Machine-learning estimates, not calculations

{"formula": "wurtzite GaN", "sg": "P63mc", "case": "Cd at a Ga site paired with a Ti_Ga substitution", "xc": "estimated HSE06", "binding energy when E_F lies at mid-gap [eV]": 0.66}
{"formula": "hexagonal GeO2", "case": "K on Ge's site next to interstitial Na", "xc": "surrogate HSE06", "binding energy at E_F = the host's own trapped hole's level [eV]": -1.09}
{"formula": "diamond cubic Si", "case": "substitutional fluorine on the silicon sublattice next to tellurium replacing a silicon atom", "xc": "ML-predicted HSE06", "binding energy at E_F = mid-gap [eV]": 2.23}
{"formula": "hexagonal La2O3", "case": "B occupying one La site as a nearest neighbour of F substituting for O", "xc": "ML-estimated HSE06", "remark": "shallow levels aren't counted", "ε(+1/-1) above the valence band maximum [eV]": 4.51}